Estimates, from a fitted model

# ML-estimated lattice constant [Å]; ML-estimated Young modulus [GPa]; ML-estimated formation enthalpy per atom [eV per atom]; ML-estimated melting point T_m [K]
cubic cerium iridium phosphide (CeIr4P12) (Im-3, cubic), 8.53 252 -0.82 1823
Cu0.13Se0.87 (Fm-3m), 8.55 26.4 -0.01 523
Mn5Si0.93N0.07B2 (I4/mcm), 5.613 279 -0.39 1717
hexagonal CsIn9Rh2 intermetallic (P6/mmm, hexagonal), 8.49 69 -0.31 942
Ir3Pb2Se2 (R-3m), 5.884 115 -0.18 1248
tetragonal rubidium nickel carbide (RbNiC2) (P4_2/mmc, tetragonal), 4.706 41.9 0.16 1131
hexagonal Co1.89Ni1.11GeC2 (P6_3/mmc, hexagonal), 3.560 213 0.05 1248
CuCoAs (P4/nmm), 3.704 119 -0.15 1150